Estimates from a network trained on simulations for possibly hypothetical materials (not first-principles results).

Within ML-r2SCAN+rVV10 with HSE06 band edges, Al3Sc(111) on top of Sc2Si2O7(110) (thortveitite type) is found to have an n-type Schottky barrier height of 1.51 eV.

The (10-10) surface plane of Sc6RhAs2 [P-62m] was studied in an ML model of the study of adsorption in HSE06+D4 (starting from r2SCAN's structures), where its N adsorption energy (HSE06+D4) equals -3.29 eV.

GdB6 in contact with AlGaN2(0001) was studied in ML-r2SCAN with HSE06 band edges (remark: this method failed a lab check; 4f levels left out), where its n-type Schottky barrier height equals 0.60 eV.

Within ML-r²SCAN, Cs2Y2SeS3 [P3m1] is found to have an ion-clamped dielectric constant (r²SCAN) of 4.76.